Values estimated by a neural network for known or invented materials

an ML model of the study of a defect (r2SCAN, against HSE06's band edges) gives H-site N (NH) in C₃₀H₃₆B₂O₄ (P-1) (remark: further charges may be stable) a defect formation energy (DFE) with E_F at the center of the band gap, under defect-favoring growth conditions of 0.9 eV.
ML-r2SCAN+rVV10 with HSE06 band edges gives Se-site Pa (PaSe) in MgMnZn₂Se₄ (I-42m) (in the growth that favours it most) (remark: further charges may be stable) a midgap formation energy of 4.1 eV.
ML-r2SCAN with HSE06 band edges predicts that a Mg interstitial (Mgᵢ) in MgZn₂O₃ (Imm2) (in the growth that favours it most) (remark: further charges may be stable) has a midgap formation energy of 1.5 eV.
an ML model of the study of a defect (r2SCAN+rVV10, against HSE06's band edges) gives La on Ca's site in CaMnBiO4 (I41/acd) (remark: further charges may be stable) a defect formation energy (DFE) with E_F at the center of the band gap, under defect-favoring growth conditions of 0.0 eV.
ML-r2SCAN+rVV10 with HSE06 band edges predicts that Te-site O (OTe) in ordered CdTe₀.₅Se₀.₅ (I-42d) (in the growth that favours it most) (remark: further charges may be stable) has a midgap formation energy of 1.2 eV.
an ML model of the study of a defect (r2SCAN, against HSE06's band edges) predicts that Cd-site In (InCd) in Cd₃BeSe₄ (I-42m) (remark: further charges may be stable) has a defect formation energy (DFE) with E_F at the center of the band gap, under defect-favoring growth conditions of -0.3 eV.
ML-r2SCAN with HSE06 band edges predicts that Ag vacancy in Ag7AsS6 (P213) (in the growth that favours it most) (remark: further charges may be stable) has a midgap formation energy of 0.4 eV.
ML-r2SCAN+rVV10 with HSE06 band edges gives In-site Al (AlIn) in CuInTiSe₃ (P2₁/m) (in the growth that favours it most) (remark: further charges may be stable) a midgap formation energy of 1.3 eV.
ML-r2SCAN with HSE06 band edges predicts that interstitial O in Ga3O3(AsO4) (R3m) (in the growth that favours it most) (remark: further charges may be stable) has a midgap formation energy of 3.6 eV.
ML-r2SCAN+rVV10 with HSE06 band edges predicts that Te-site Br (BrTe) in MgTe₂ (magnesium ditelluride) (Pa-3) (in the growth that favours it most) (remark: further charges may be stable) has a midgap formation energy of 1.1 eV.
an ML model of the study of a defect (r2SCAN, against HSE06's band edges) gives a Be interstitial (Beᵢ) in NiB₃₂As₃₂ (P-43m) (remark: further charges may be stable) a defect formation energy (DFE) with E_F at the center of the band gap, under defect-favoring growth conditions of 3.6 eV.
an ML model of the study of a defect (r2SCAN, against HSE06's band edges) gives Te-site Cl (ClTe) in Cd₂OTe (I-42d) (remark: further charges may be stable) a defect formation energy (DFE) with E_F at the center of the band gap, under defect-favoring growth conditions of -0.8 eV.
an ML model of the study of a defect (r2SCAN, against HSE06's band edges, with one trapped carrier's self-interaction removed) gives Si-site Cu (CuSi) in Bi₂SiO₅ (bismuth metasilicate) (Cmc2₁) (remark: further charges may be stable) a defect formation energy (DFE) with E_F at the center of the band gap, under defect-favoring growth conditions of 0.8 eV.
an ML model of the study of a defect (r2SCAN, against HSE06's band edges, with one trapped carrier's self-interaction removed) gives Cu on Bi's site in Li2Bi2TeS3 (C2) (remark: further charges may be stable) a defect formation energy (DFE) with E_F at the center of the band gap, under defect-favoring growth conditions of 0.9 eV.
ML-r2SCAN+rVV10 with HSE06 band edges gives a Mn vacancy (VMn) in Ge₂MnS₄ (P2₁/c) (in the growth that favours it most) (remark: further charges may be stable) a midgap formation energy of 0.4 eV.
ML-r2SCAN with HSE06 band edges predicts that interstitial As in CuAlSnGeAs4 (I-4) (in the growth that favours it most) (remark: further charges may be stable) has a midgap formation energy of 2.9 eV.
an ML model of the study of a defect (r2SCAN, against HSE06's band edges) gives P-site Ge (GeP) in CdP₂ (cadmium diphosphide) (P4₃2₁2) (remark: further charges may be stable) a defect formation energy (DFE) with E_F at the center of the band gap, under defect-favoring growth conditions of 0.8 eV.
ML-r2SCAN+rVV10 with HSE06 band edges predicts that a Te-on-Se antisite defect (TeSe) in Te₂Se (P6₃mc) (in the growth that favours it most) (remark: further charges may be stable) has a midgap formation energy of 0.0 eV.
ML-r2SCAN+rVV10 with HSE06 band edges predicts that a Cd vacancy (VCd) in MgCd₂As₂ (Ibca) (in the growth that favours it most) (remark: further charges may be stable) has a midgap formation energy of 1.3 eV.
an ML model of the study of a defect (r2SCAN, against HSE06's band edges) predicts that a Zn substitutional on B in CsBO<sub>2</sub> (Cc) (remark: further charges may be stable) has a defect formation energy (DFE) with E_F at the center of the band gap, under defect-favoring growth conditions of 1.2 eV.
ML-r2SCAN with HSE06 band edges predicts that a Th vacancy (VTh) in ThSi₂P₆ (Cmc2₁) (in the growth that favours it most) (remark: further charges may be stable) has a midgap formation energy of 2.6 eV.
ML-r2SCAN with HSE06 band edges predicts that a Cd vacancy (VCd) in ordered Mg₀.₂Cd₀.₈Te (P3m1) (in the growth that favours it most) (remark: further charges may be stable) has a midgap formation energy of 1.2 eV.
ML-r2SCAN+rVV10 with HSE06 band edges predicts that S-site N (NS) in Rb₂AgNbS₄ (Fddd) (in the growth that favours it most) (remark: further charges may be stable) has a midgap formation energy of 3.0 eV.
ML-r2SCAN+rVV10 with HSE06 band edges predicts that S-site N (NS) in MgS (magnesium sulphide) (I4cm) (in the growth that favours it most) (remark: further charges may be stable) has a midgap formation energy of 1.6 eV.
ML-r2SCAN with HSE06 band edges gives a Ge-on-In antisite defect (GeIn) in Ca₃In₂Ge₃O₁₂ (Ia-3d) (in the growth that favours it most) (remark: further charges may be stable) a midgap formation energy of -0.7 eV.
an ML model of the study of a defect (r2SCAN, against HSE06's band edges, with one trapped carrier's self-interaction removed) gives Zn-site Ta (TaZn) in ZnInS₂Cl (P-4) (remark: further charges may be stable) a defect formation energy (DFE) with E_F at the center of the band gap, under defect-favoring growth conditions of 1.5 eV.
ML-r2SCAN with HSE06 band edges predicts that Ca-site Na (NaCa) in ordered CaZr₀.₅Ti₀.₅SiO₅ (P-1) (in the growth that favours it most) (remark: further charges may be stable) has a midgap formation energy of 0.4 eV.
ML-r2SCAN with HSE06 band edges gives a H interstitial (Hᵢ) in ordered MgSiAs₀.₅P₁.₅ (C2) (in the growth that favours it most) (remark: further charges may be stable) a midgap formation energy of 1.4 eV.
ML-r2SCAN+rVV10 with HSE06 band edges predicts that a S vacancy (VS) in Hg₂CoS₃ (Cc) (in the growth that favours it most) (remark: further charges may be stable) has a midgap formation energy of 1.0 eV.
ML-r2SCAN with HSE06 band edges gives Ga-site Mg (MgGa) in Y₃GaS₆ (Cmc2₁) (in the growth that favours it most) (remark: further charges may be stable) a midgap formation energy of 0.2 eV.
ML-r2SCAN with HSE06 band edges gives Ba-site K (KBa) in double perovskite Ba₂InSbO₆ (in the growth that favours it most) (remark: further charges may be stable) a midgap formation energy of 1.0 eV.
ML-r2SCAN+rVV10 with HSE06 band edges gives interstitial Pt in PtS2 (R3m) (in the growth that favours it most) (remark: further charges may be stable) a midgap formation energy of 2.1 eV.